Machine-learning estimates, not calculations

| formula | theory | remark | separation work [J/m²] |
|---|---|---|---|
| film of RbCaF3(100) on CsBr(110) | ML-predicted r2SCAN+rVV10 | - | 0.37 |
| film of Ni3Si(111) on Na(100) | ML-predicted r2SCAN+rVV10 | - | 1.41 |
| film of CaAg(111) on SnSe(111) [Cmcm] | ML-predicted r2SCAN+rVV10 | this method failed a lab check: work of separation | 1.39 |
| film of CrB4(001) on AlPO4(10-10) | ML-predicted r2SCAN+rVV10 | this method failed a lab check: work of separation | 1.01 |
| F-43m TiCoSb(110) on Pnma ScAlO3(100) | ML-predicted r2SCAN+rVV10 | - | 1.37 |
| film of Li2O(111) on Sb2Te3(0001) | ML-predicted r2SCAN+rVV10 | - | 0.28 |
| film of TiGa3(112) on V2C(110) | ML-predicted r2SCAN+rVV10 | - | 3.92 |
| Fm-3m Ag(111) on Pm-3m VTc(110) | ML-predicted r2SCAN+rVV10 | - | 2.94 |